# Output of a DFT surrogate for possibly hypothetical materials (not simulated directly)

| crystal | symmetry | case | method | remark | result |
|---|---|---|---|---|---|
| tetragonal Ni2USi2 | #139 | - | ML-r²SCAN | - | bulk over shear modulus 1.91 |
| InGaAlSb3 | Imm2 | Ta on In's site | ML-HSE06 | further charges may be stable | transition level below conduction band (0/-1) 0.07 eV |
| Mg3Rh2In | Cmmm | - | ML-r²SCAN | probably metallic, and in good metals electrons carry most of the heat | minimum lattice thermal conductivity 0.770 W/(m K) |
| SrSn3S4 | R3 | - | ML-r2SCAN+rVV10 shifted to the HSE06 gap | - | onset of direct absorption at 1 per μm 1.77 eV |